Surrogate-model predictions

β-Ga2O3, Mg on Ga's site next to Si on O's site / ML-estimated HSE06 / association energy for Mg_Ga(-1) + Si_O(0) → Mg_Ga–Si_O(-1) -0.43 eV
wurtzite AlN, Si atom occupying an Al site next to interstitial Li / estimated HSE06 / binding energy (positive if they attract) (Fermi level at mid-gap) -0.57 eV
α-quartz SiO2, interstitial H next to interstitial K / ML-predicted HSE06 / binding energy (positive if they attract) (H_i(-1) + K_i(-1) → H_i–K_i(-2)) -0.38 eV
bixbyite Y2O3, Sn at a site normally held by Y paired with the C-on-O substitution at nearest-neighbour distance / ML-estimated HSE06 / stabilization energy of the pair in C_O(-1) + Sn_Y(+1) → C_O–Sn_Y(0) 1.87 eV
zircon-type HfSiO4, complex of substitutional La on the Hf sublattice and a Cl interstitial / estimated HSE06 / reaction energy gain for La_Hf(-1) + Cl_i(+2) → La_Hf–Cl_i(+1) 1.34 eV
MgO [Fm-3m], migration of interstitial chlorine, rock-salt, charge +1 / ML-predicted r2SCAN / migration energy 1.47 eV
rutile SnO2, interstitial Mn immediately neighbouring the O monovacancy / surrogate HSE06 (remark: shallow levels aren't counted) / thermodynamic +3/+2 level above the valence band 1.61 eV
quartz-type GeO2, Li at a Ge site paired with a Fe interstitial / estimated HSE06 (remark: shallow levels aren't counted) / distance of the +1/0 level below the conduction band 3.37 eV
wurtzite GaN, complex of a zirconium atom occupying a gallium site and a hydrogen interstitial / ML-estimated HSE06 / binding energy for all-neutral constituents 1.94 eV
cubic GaAs, nearest-neighbour pair of W substituting for Ga and substitutional F on the As site / surrogate HSE06 (remark: shallow levels aren't counted) / position of the +3/+1 level above the VBM 0.16 eV
ferroelectric orthorhombic HfO2, N_O-Cu_i pair / ML-predicted HSE06 / binding energy (positive if they attract) (N_O(+4) + Cu_i(+2) → N_O–Cu_i(+6)) -1.13 eV
zinc-blende SiGe [F-43m], interstitial O beside a Pt atom occupying a Si site, an ordered alloy / estimated HSE06 / defect-pair binding energy for Pt_Si(0) + O_i(0) → Pt_Si–O_i(0) 0.41 eV